These calculated values have been blurred a little, so none is exact

approximate HSE06 predicts that F at an interstitial site and Be at a site normally held by Ga on neighbouring sites in wurtzite GaN (remark: Be_Ga–F_i can rearrange into a lower defect; F_i can rearrange into a lower defect) has a fixed-charge binding energy for Be_Ga(-1) + F_i(0) → Be_Ga–F_i(-1) of 0.95 eV. approximate HSE06 gives substitutional N on the O sublattice paired with N replacing an O atom in bixbyite Y2O3 a pair binding energy (N_O(-1) + N_O(-1) → N_O–N_O(-2)) of -0.45 eV. approximate HSE06 predicts that substitutional O on the N site directly beside the Mg-on-B substitution in cubic BN has a binding energy (positive if they attract) (between neutral defects) of 6.52 eV. approximate HSE06 predicts that C on O's site next to N on O's site in sapphire (Al2O3) has a binding energy of the -3 complex of -0.4 eV. approximate HSE06 gives the Nb_Zr-H_i pair in monoclinic ZrO2 a binding energy (positive if they attract) (Nb_Zr(+1) + H_i(-1) → Nb_Zr–H_i(0)) of 0.95 eV. approximate HSE predicts that the complex formed by a P substitutional on C and a vanadium substitutional on Si in 4H-silicon carbide in P63mc has a binding energy of the complex (positive = bound) for neutral pair from neutral constituents of 2.49 eV. approximate HSE06 gives the P-on-Si substitution adjacent to substitutional P on the Si site in silicon a binding energy (positive if they attract) (P_Si(+1) + P_Si(+1) + e⁻ → P_Si–P_Si(+1)) of -0.64 eV. approximate HSE06 gives F on O's site next to a vacancy of O in rock-salt MgO an association energy for F_O(+1) + v_O(+2) → F_O–v_O(+3) of -1.12 eV. approximate HSE06 predicts that the Y_Hf substitutional defect next to a single Ti atom replacing Hf in HfO2 in Pca21 has a stabilization energy of the pair in Ti_Hf(0) + Y_Hf(0) → Ti_Hf–Y_Hf(0) of 0.21 eV. approximate HSE06 predicts that the C_Si-K_i complex in α-quartz SiO2 (remark: the host may rearrange around C_Si–K_i(-1); the host may rearrange around K_i(-1)) has a complex binding energy, C_Si(0) + K_i(-1) → C_Si–K_i(-1) of 1.84 eV. approximate HSE06 predicts that one Ca atom in place of a host Ga atom next to Mg substituting for Ga in β-Ga2O3 has a binding energy with the Fermi level at the conduction band's bottom of -0.33 eV. approximate HSE06 predicts that the Na_Zn-S_O pair in wurtzite ZnO (remark: a level of Na_Zn may be missing) has a defect-pair binding energy for Na_Zn(-1) + S_O(0) → Na_Zn–S_O(-1) of 0.26 eV. approximate HSE06 gives Al substituting for Si adjacent to O substituting for N in beta-Si3N4 in P63/m (remark: the host may rearrange around O_N(0)) a binding energy in the neutral charge state of 4.97 eV. approximate HSE06 predicts that W on Hf's site next to a vacancy of Zr in HfZrO4 in Pc (an ordered alloy) (remark: some electrons of W_Hf–v_Zr(-8) may be the host's own; W_Hf–v_Zr(-8) may not be converged; the host may rearrange around W_Hf–v_Zr(-8); some electrons of W_Hf(-4) may be the host's own; v_Zr can rearrange into a lower defect; a level of W_Hf–v_Zr may be missing) has a pair binding energy at total charge -8 of -1.53 eV. approximate HSE06 predicts that O occupying one C site directly beside P occupying one C site in cubic diamond (C) has a Fermi-level-dependent binding energy at the valence band's top of -0.67 eV. approximate HSE06 predicts that O at a site normally held by As next to one Se atom in place of a host As atom in cubic GaAs (remark: the host may rearrange around O_As–Se_As(0)) has a binding energy (positive if they attract) (Fermi level at mid-gap) of 0.46 eV.